Output of a DFT surrogate for possibly hypothetical materials (not first-principles results)

| crystal | method | n-type barrier height [eV] |
|---|---|---|
| Ag(001) in contact with MgF2(101) (rutile structure) | ML-r²SCAN+rVV10 with HSE06 band edges | 2.9 |
| In(101) on Y2SiO5(001) (X2 oxyorthosilicate structure) | ML-r²SCAN+rVV10 with HSE06 band edges | 2.8 |